According to ML-r²SCAN, CsThReN4 [P21/m] has a ΔEf of -0.91 eV/atom.
According to ML-r²SCAN, Rb₃PbCa₂F₉ [P3̄m1, No. 164] has a ΔEf of -3.38 eV/atom.
At the ML-r²SCAN level, Rb₃LiTeS₅ [P1̄, No. 2] shows a ΔEf of -0.93 eV/atom.
According to ML-r2SCAN+rVV10, La₃YSi₂Pd₂O₁₂ [Pnma, No. 62] has a ΔEf of -3.01 eV/atom.
According to ML-HSE06, La₂ScInTeO₁₀ [Cmcm, No. 63] has a ΔEf of -2.35 eV/atom.
At the ML-HSE06 level, Mg₄ThN₄ [P2/c, No. 13] shows a ΔEf of -0.89 eV/atom.
At the ML-r²SCAN level, W3TcC4 [P-6m2] shows a ΔEf of -0.10 eV/atom.
According to ML-r2SCAN+U+rVV10, CsMgNiCl₆ [C2, No. 5] has a ΔEf of -1.50 eV/atom.
At the ML-r²SCAN level, La₂Au₄GeSn [P3̄m1, No. 164] shows a ΔEf of -0.72 eV/atom.
At the ML-r²SCAN level, TiPtGa [P6₃/mmc, No. 194] shows a ΔEf of -0.88 eV/atom.
At the ML-r2SCAN+rVV10 level, ordered Ge₀.₁₂₅Si₀.₈₇₅C [F4̄3m, No. 216] shows a ΔEf of -0.23 eV/atom.
At the ML-r²SCAN level, Sr₆Ge₅N₂ [Pmmn, No. 59] shows a ΔEf of -0.76 eV/atom.
According to ML-r²SCAN, Sm3GaS6 [Pnnm] has a ΔEf of -2.03 eV/atom.
According to ML-r²SCAN, NaGe₃AsP₂ [Pmc2₁, No. 26] has a ΔEf of -0.23 eV/atom.
According to ML-r²SCAN, Hf₈Zr₇Sc₇ [P4₂, No. 77] has a ΔEf of 0.04 eV/atom.
At the ML-r2SCANh level, NaBrO₃ [P2₁3, No. 198] shows a ΔEf of -0.61 eV/atom.